Q: What does ML-DFT-r2SCAN give for SrCa2 in Immm?
A: The bulk modulus B is 15.1 GPa.

Q: What does ML-r2SCAN+rVV10 with HSE06 band edges give for Fm-3m SrS(100) on P3221 SiO2(01-11)?
A: The valence band offset ΔE_v (positive if lower in SiO2) is 2.68 eV.

Task: estimate the ML-r2SCAN+rVV10 result for SnSe(010) [Cmcm] grown on cubic ScF3(110) (remark: this method failed a lab check).
Answer: ideal work of separation 0.26 J/m²

Q: What does ML-r2SCAN with hybrid band edges give for a GaN channel with an a-Sc0.9Zn0.1O1.45 dielectric (remark: a learned potential made the glass; this method failed a lab check)?
A: The conduction band offset ΔE_c (positive if lower in GaN) is 1.63 eV.

Q: What does ML-DFT-r2SCAN give for a-Al2O3 with a Sc3Pt overlayer (remark: a learned potential made the glass)?
A: The unrelaxed W_sep is 3.73 J/m².

Task: estimate the ML-r2SCAN+rVV10 result for VSe2/1L GaS.
Answer: unrelaxed work of adhesion 0.26 J/m²

Q: What does ML-r2SCAN+rVV10 with HSE06 band edges give for Nb(110) on SrMoO4(112) (scheelite structure)?
A: The n-type SBH is 0.70 eV.

Task: estimate the ML-r2SCAN+rVV10 result for Ag2InAlTe4 in I-4, tetragonal (300 K).
Answer: lattice thermal conductivity κ_pure of isotopically pure material 1.41 W/m-K

Q: What does ML-HSE06+D3 give for Zn3PtI8 in P63mc?
A: The estimated VBM–CBM gap is 2.24 eV.

Q: What does ML-SCAN give for Zr2TePd4O15 in P2_1/m, monoclinic?
A: The ΔE_f is -1.40 eV/atom.

Task: estimate the ML-r2SCAN+rVV10 with HSE06 band edges result for rhombohedral MgPSe3(0001) deposited on tetragonal PbTiO3(210).
Answer: valence band offset ΔE_v (positive if lower in PbTiO3) -1.07 eV

Task: estimate the ML-r2SCAN+rVV10 result for glassy Ge8In13Te79 (remark: a learned potential made the glass).
Answer: mass density (ρ) 5.69 g/cc

Q: What does ML-DFT-r2SCAN give for the (100) surface of GePN3 in P21?
A: The ionization energy is 7.70 eV.

Task: estimate the ML-r2SCAN with HSE06 band edges result for Hf3Rh5 in contact with AlSb(001) (remark: this method failed a lab check).
Answer: n-type SBH 1.01 eV

Q: What does ML-DFT-r2SCAN give for SrNa2Au2Ge2 in P4bm, tetragonal?
A: The bulk modulus B is 42.8 GPa.

Task: estimate the ML-DFT-r2SCAN result for largely disordered AlTl on amorphous Al2O3 with 4.5 O/nm² between them (remark: a learned potential made the glass).
Answer: unrelaxed W_sep 2.51 J/m²